Learned estimates of DFT results

* junction between Sr0.5Pb0.5SnO3 and La0.5Y0.5ScO3, strained to Sr0.5Pb0.5SnO3 (001): an ML model of a dielectric-dependent hybrid with spin–orbit coupling (remark: this method failed a lab check) conduction band offset (second layer relative to the first layer) 2.51 eV